Estimates from a network trained on simulations (not calculations)

ML-r²SCAN+rVV10 predicts that C17H12FKO in P-1 has an effective mass of electrons of 6.2 m₀.
ML-r2SCAN gives N<sub>2</sub>OSrZr<sub>2</sub> in P-3m1 a Drude plasma frequency of 4.70 eV.
ML-r²SCAN with HSE06's shift predicts that amorphous Zr<sub>0.73</sub>La<sub>0.17</sub>Si<sub>0.1</sub>O<sub>1.915</sub> (remark: a learned potential made the glass; this method failed a lab check) has a predicted Tauc gap of 5.24 eV.
ML-r²SCAN+rVV10 with HSE06 band edges gives a Cu<sub>2</sub>CdGeTe<sub>4</sub>(001) (I-42m)/TaON(11-1) (P2<sub>1</sub>/c) heterostructure a valence-band offset (Cu<sub>2</sub>CdGeTe<sub>4</sub> minus TaON) of 2.55 eV.
ML-r²SCAN, from the Fermi surface gives Co<sub>3</sub>Cr<sub>2</sub>GaTb<sub>2</sub>Zn<sub>2</sub> in R3m a direction-averaged plasma frequency of 2.12 eV.
ML-r²SCAN+rVV10 gives As<sub>3</sub>Ga<sub>5</sub>S<sub>3</sub> in Pmm2 a direction-averaged phonon thermal conductivity of the isotopically pure crystal at 300 K from the Boltzmann transport equation with r2SCAN of 13.3 W/(m·K).
ML-r²SCAN+rVV10 gives the Pt(001)/Ti-terminated Ti<sub>3</sub>SiC<sub>2</sub>(0001) (312 MAX structure) interface (remark: this method failed a lab check) a work of separation of 6.36 J/m2.
ML-r²SCAN+rVV10 gives Ag<sub>4</sub>Ba<sub>3</sub>Se<sub>6</sub>Sr in P-1 a formation energy per atom of -1.43 eV/atom.
ML-HSE06 gives Se on the Zn site in Ca<sub>2</sub>Se<sub>3</sub>Zn in Cc (remark: further charges may be stable) a (1+/0) defect level above the top of the valence band of 0.78 eV.
ML-r2SCAN gives Ca<sub>2</sub>Ge<sub>7</sub>Hf<sub>3</sub>Th<sub>2</sub>Zr<sub>3</sub> in P-6m2 a predicted bandgap of 0.00 eV.
ML-r2SCAN gives amorphous SiZnYO<sub>x</sub>N<sub>y</sub> (Si:Zn:Y = 50:41:9, O:N = 80:20) (remark: a learned potential made the glass) an energy of formation per atom of -2.29 eV/atom.
an ML model of a learned potential predicts that amorphous SiAlTaO<sub>x</sub>N<sub>y</sub> (Si:Al:Ta = 43:29:28, O:N = 81:19) has a mass per unit volume of 4.18 g/cm³.
ML-r²SCAN+U gives Co<sub>3</sub>Cu<sub>2</sub>O<sub>8</sub> in P-1 a predicted bandgap of 0.20 eV.
ML-r2SCAN predicts that the (-111) surface of AgY4ReO10 in P-1 has an E<sub>surf</sub> of 0.78 J/m2.
ML-r2SCAN predicts that the (105) face of Hg<sub>8</sub>Ni<sub>7</sub>RhS<sub>8</sub> in I4mm has a workfunction of 4.69 eV.
ML-r²SCAN+rVV10 predicts that the (100) face of BiS<sub>3</sub>Sc in Pnma has a VBM depth below vacuum of 6.04 eV.
ML-r²SCAN+rVV10 predicts that I<sub>4</sub>NbOTe<sub>4</sub> in P-1 has a hole effective mass m<sub>h</sub>* of 2.26 m₀.
ML-r2SCAN gives the (172) face of As<sub>2</sub>CoGeIn<sub>3</sub> in Imm2 an E<sub>surf</sub> of 0.66 J/m2.
ML-r2SCAN predicts that B<sub>6</sub>Co<sub>6</sub>Fe<sub>3</sub>La<sub>2</sub>Y in R-3m has a formation energy per atom of -0.30 eV/atom.
ML-r2SCAN gives the (110) face of Al<sub>2</sub>As<sub>4</sub>MgSi in Pmn2<sub>1</sub> a VBM depth below vacuum of 5.47 eV.
ML-r²SCAN+rVV10 predicts that CrMo2Se4S2 in Pc has a formation energy per atom of -0.74 eV/atom.
ML-r2SCAN predicts that GeO<sub>56</sub>Ta<sub>8</sub>V<sub>8</sub>Zr<sub>7</sub> in P2<sub>1</sub>3 has a predicted bandgap of 3.34 eV.
ML-r2SCAN predicts that Ca2V4Ru3Pt3 in R32 has a Drude plasma frequency of 2.30 eV.
ML-HSE06+SOC predicts that the InGaSb (In fraction 0.5)/In<sub>0.625</sub>Al<sub>0.375</sub>As<sub>0.5</sub>Sb<sub>0.5</sub> interface, (001) orientation, at the in-plane lattice constant of In<sub>0.4375</sub>Ga<sub>0.5625</sub>Sb (remark: this method failed a lab check) has a valence-band offset (In<sub>0.5</sub>Ga<sub>0.5</sub>Sb minus In<sub>0.625</sub>Al<sub>0.375</sub>As<sub>0.5</sub>Sb<sub>0.5</sub>) of 0.33 eV.